A fitted model's guesses (not first-principles results).

Compound, Space group, System, Theory, Remark, Result
"TiN (100) (Fm3̄m) on top of CuInS₂ (110) (I4̄2d), fit 2", -, -, ML-r2SCAN+rVV10, this method failed a lab check, separation work 0.94 J/m2
Sc₂CoSn₂, C2/m, -, ML-r²SCAN, -, Drude plasma energy ħΩ_p 1.93 eV
Nb₂Ta₃Ga, P6₃/mmc, -, ML-r²SCAN, -, B0 187 GPa
Y₆Cu₁₆Al₇, Fm3̄m, (311) slab, ML-r²SCAN, -, surface energy 1.59 J/m2
Cu (001) on top of rock salt-type MgO (110), -, -, ML-r2SCAN+rVV10, this method failed a lab check, ideal work of separation (W_sep) 1.79 J/m2
Ce6PaTi4MnS20, P-3m1, (10-11) surface, ML-r²SCAN, -, surface energy 0.57 J/m2
Al0.75Ga0.25N/Cd0.1875Zn0.8125O on In0.3125Al0.6875N(0001), -, -, ML-HSE06+SOC, this method failed a lab check, conduction band lineup (Cd₀.₁₈₇₅Zn₀.₈₁₂₅O measured from Al₀.₇₅Ga₀.₂₅N) -1.54 eV
Rb₂NpSi₃O₉, P6₃/m, -, ML-HSE, -, estimated bandgap energy 3.92 eV
junction between AlAs and In₀.₄₃₇₅Al₀.₅Ga₀.₀₆₂₅As (substrate: GaAs₀.₅₆₂₅Sb₀.₄₃₇₅(110)), -, -, ML-HSE06+SOC, this method failed a lab check, conduction band lineup (In₀.₄₃₇₅Al₀.₅Ga₀.₀₆₂₅As measured from AlAs) -0.21 eV
two-layer PdSe slab, -, -, ML-r2SCAN+rVV10, this method failed a lab check, interfacial work of separation 0.573 J/m2
BeSnP2, I-42d, "Sn vacancy, in the growth that favours it most", ML-r2SCAN+rVV10 with HSE06 band edges, further charges may be stable, defect formation energy E^f for a mid-gap Fermi level 2.17 eV
amorphous Si53Mo47 oxynitride with 40% N, -, -, ML-HSE, a learned potential made the glass, estimated electronic band gap taking tail states into account 2.77 eV